Estimates, from a fitted model

For each compound: ML-estimated heat of formation [eV/atom]; ML-estimated volume per atom [Å³/atom]; ML-estimated coefficient of thermal conductivity [W/(m K)]; ML-estimated characteristic Debye temperature [K]
PF4, -2.49 15.23 1.86 187
Mn-Mo compound Mn2Mo [P6_3/mmc], -0.05 12.95 10.5 445
Mn5.7Cr0.3N5.4 (manganese chromium nitride), -0.45 9.58 17.9 593
ReO4, -1.37 15.72 3.54 179
Bi5BrO10, -0.92 16.62 0.88 206
CeO3, -2.86 13.18 5.01 384
ZrH4 (zirconium hydride), -0.33 7.82 14.0 572
NaH2IO, -1.20 18.87 1.17 191